Estimates, from a fitted model

Columns: ML-estimated fundamental gap [eV]; ML-estimated melting point [kelvin]; ML-estimated Debye temperature [kelvins]; ML-estimated hardness [GPa]
SmLiOTe0.85Se0.15 = 2.56 1700 266 3.55
Sr₃Se₂.₈₂Te₀.₁₈ClO₈ = 4.22 1200 288 2.58
BaGa₂Te₄ = 1.41 1200 167 1.65
K10Hg4Sn4S17 = 2.62 990 180 1.05
Mn₂SeS = 2.92 1600 229 1.67
K₂Ga₃LiSe₆ = 2.69 1000 201 1.61
Fe₂Sn₀.₆C₀.₄O₄ = 2.27 1500 426 4.81
Ca₄MoN₄F₂ = 2.84 1600 415 5.9
Bi₄BrN₃O₄ = 1.88 1100 209 2.51
Ce3Al2N5 = 2.50 2200 457 14.6
Cs₆ZnO₄ = 2.39 860 136 1.43
K1.95Cu0.05SnAu2S4 = 2.67 930 145 1.23
RbScS₂O₆ = 5.47 1100 325 3.40
KTa₃Si₂O₁₂ = 4.33 1800 449 9.6
Cu2GeIn2Se6 = 1.28 1100 214 2.50
Ce₃IrBr₃ = 0.92 1300 160 2.15
LiGa₀.₆₉In₀.₃₁Te₂ = 1.82 940 187 1.78
Ti₂CaCuO₆ = 2.11 1900 592 8.8
S₄TlV₂ [No. 227] = 0.34 1300 238 2.56
AlIrS = 1.29 1800 337 8.8
Ba₂Sc₂Si₄O₁₃ = 6.33 1900 503 8.4
LiBi₃PbSe₆ = 0.35 1000 173 0.82
Na₂Ga₂SiS₆ = 3.64 1000 268 2.57
Ga₀.₉₈Fe₀.₉₂Co₀.₀₈O₃ = 2.28 1600 570 10.4
La₃S₄O₁₆F = 7.31 1200 391 4.13
Mn2P3Br = 0.99 1100 349 5.5
V₄Cu₀.₁Ag₁.₉O₁₁ = 1.96 1000 358 4.87
RbDyZnO₃ = 4.27 1700 336 4.96
Sr₂Ge₇S₁₆ [No. 117] = 2.96 1100 259 2.86
Li₂In₂SnSe₆ = 2.06 1000 198 1.89
Sr3Al2P4 = 1.98 1700 334 5.0
Li₄TaAlO₆ = 5.13 1600 583 7.4